These calculated values have been blurred a little, so none is exact.

Evaluating the E_bind (n-type limit, EF = Ec, positive if bound) for the (Ge_Ga–S_O) defect complex in beta-Ga₂O₃ (C2/m) with approximate DFT-HSE06 gives -0.02 eV.
Result for a BiITe/ZrNCl van der Waals heterostructure, approximate r2SCAN+rVV10 with HSE06 band edges level, conduction-band offset (BiITe minus ZrNCl): 0.04 eV.
Question: For an interstitial Br atom at the GaP-on-Si(001) interface (1.69 x 10^14 cm^-2), what is the dopant energy at the interface relative to that in bulk GaP in approximate DFT-HSE06? Answer: -0.49 eV.
The highest transition-state energy among solute hops obtained with approximate DFT-r2SCAN for Si-vacancy-assisted migration of Si-site As in fluorite-type CoSi₂ is 2.31 eV.
Next is the InAs–GaAs₀.₁₈₇₅Sb₀.₈₁₂₅ heterointerface, strained to GaSb (001), where approximate HSE06 with spin–orbit coupling puts the valence-band offset (InAs minus GaAs₀.₁₈₇₅Sb₀.₈₁₂₅) at about -0.5 eV.
The approximate DFT-r2SCAN value of the E_bind (Vac_O (q = -2) + Vac_O (q = -2) → (Vac_O–Vac_O) (q = -4), positive if bound) for the (Vac_O–Vac_O) defect complex in hexagonal La₂O₃ is -0.6 eV.
Result for Cuᵢ migration in wurtzite ZnO (q=+1), approximate DFT-r2SCAN level, upper limit of the migration energy for three-dimensional diffusion: about 0.9 eV.
The approximate DFT-HSE06 data give the ΔE for solute transfer (bulk GaN → bulk In₀.₂₅Ga₀.₇₅N) for the In₀.₂₅Ga₀.₇₅N/GaN(0001) heterojunction with an interfacial S_N defect (2.85 x 10^14 cm^-2) as -0.31 eV.
With exchange and correlation described by approximate r2SCAN+rVV10 with HSE06 band edges, the n-SBH for P4/mmm CuAu(101) on P-3m1 Mg3Nb6O11(01-12) (remark: this method failed a lab check: a barrier's change between two metals on one substrate) is 0.4 eV.
Method: approximate DFT-HSE06; property: transition level ε(0/+) measured down from the CBM; structure: the (Mg_Al–Sr_La) defect complex in rhombohedral LaAlO₃ (R3̄c) (remark: the host may rearrange around Mg_Al–Sr_La(+1)); value: about 5.06 eV.
Method: approximate r2SCAN with HSE06 band edges; property: p-SBH; structure: Si(100) with a MoSi₂ overlayer, with interfacial Zr (remark: this method failed its lab check); value: about 0.8 eV.
With approximate r2SCAN (Ansatz, on VASP's structure, spin orbit: False), the change in n-type Schottky barrier height for the Sn-doped a-Ni₀.₅₀Si₀.₅₀/Si contact (sample 4, dopant on Si site 3 in plane 3, with 4 Si neighbors) is about -0.06 eV.
The table lists the approximate r2SCAN+rVV10 unrelaxed work of adhesion for monolayer GeS on a TaN(100) electrode (remark: the sheet didn't stay whole) as 2.25 J/m^2.
Here the valence-band offset (SrCaSi minus TlCl) for orthorhombic SrCaSi(001)/CsCl-type TlCl(110) is given by approximate r2SCAN+rVV10 with HSE06 band edges as about 2.23 eV.
Based on approximate DFT-HSE06, the metastable transition level ε(2+/3+) measured down from the CBM for the (Vac_S–Hᵢ) defect complex in zinc-blende ZnS (F4̄3m) is estimated at about 1.5 eV.
The short answer is that the approximate r2SCAN+rVV10 W_sep for a CsCl-type TmTl(111)/rhombohedral YOF(0001) stack (remark: this method failed a lab check: work of separation) is about 0.4 J/m^2.
The approximate PBE0 prediction for the E_bind (N_O (q = +3) + Sr_Hf (q = 0) → (N_O–Sr_Hf) (q = +3), positive if bound) of the (N_O–Sr_Hf) defect complex in monoclinic HfO₂ (P2₁/c) (remark: the host may rearrange around N_O(+3); the host may rearrange around Sr_Hf(0)) is about 2.8 eV.
For Heᵢ migration in fluorite-type CaF₂ (q=0), the barrier to long-range migration in three dimensions expected from approximate DFT-r2SCAN is about 1.3 eV.
